We used a machine-learned model to estimate what the named method would give for every value below; these are not calculations or measurements. Some random noise has been added.

Q: What is the ML-predicted r2SCAN bulk-to-interface segregation energy for the Ga (α-gallium)/Si(111) interface with the Sn_Si substitutional defect (remark: an idealized interface)? A: -0.39 eV.
For reference, the ML-predicted r2SCAN+rVV10 relaxed film-substrate work of separation for the interface between Mo(110) and baddeleyite-structured HfO2(111) containing 0.14 ML of H (remark: this method failed a lab check: a work of adhesion's change between two substrates) is 1.34 J/m2.
For reference, the ML-predicted r2SCAN relaxed work of separation (impurity left on the energetically preferred surface) for the Au(111)/O-terminated PtCoO2(0001) stack with B at a coverage of 0.57 ML between the layers (remark: not checked against measurements) is 1.2 J/m2.
Method: ML-predicted r2SCAN; property: interfacial work of separation (both surfaces relaxed, impurity retained by the one that binds it more strongly); structure: Pd(111) on SrSnO3(001) with 3.3 atoms/nm² of S trapped beneath the film (remark: not checked against measurements); value: 0.5 J/m2.
